a-Sr₃₀.₈Si₁₁.₉La₃.₂O₄₃.₃N₁₀.₈ / an ML model of a learned potential / dens. 4.23 g/cm^3
amorphous La41Y40As19 oxide / an ML model of a learned potential / dens. 5.30 g/cm^3
amorphous Ti65Sb35 oxynitride with 14% N / an ML model of a learned potential / dens. 4.70 g/cm^3
amorphous Si28Te72 / an ML model of a learned potential / dens. 4.42 g/cm^3